# Values estimated by a neural network (not calculations)

We ran ML-DFT-r2SCAN on the (110) surface of Ca2Sb2O7 in C2/m and found that its E_vac − E_VBM is 6.72 eV.

When a (100) slab of MgTc2N4 in Pnnm is calculated with ML-DFT-r2SCAN, the E_vac − E_VBM is 2.44 eV.

When a (101) slab of vanadium(IV) oxide sulfate (VO(SO4)) in P4/n is calculated with ML-DFT-r2SCAN, the E_vac − E_VBM is 6.73 eV.

When a (010) slab of RuXeF7 in P21/c is calculated with ML-r2SCAN+rVV10, the E_vac − E_VBM is 8.71 eV.

We ran ML-DFT-r2SCAN on a (11-20) slab of Ba3LaGaSi2O12 in R3m and found that its E_vac − E_VBM is 4.85 eV.

When a (100) slab of ordered InSb0.25P0.75 in I-42m is calculated with ML-r2SCAN+rVV10, the E_vac − E_VBM is 5.18 eV.

We ran ML-r2SCAN+D4 on a (11-20) slab of Cs3BiV2O8 in P-3m1 and found that its E_vac − E_VBM is 6.00 eV.

When the (001) surface of AlZn2InS5 in P21/c is calculated with ML-r2SCAN+rVV10, the E_vac − E_VBM is 6.61 eV.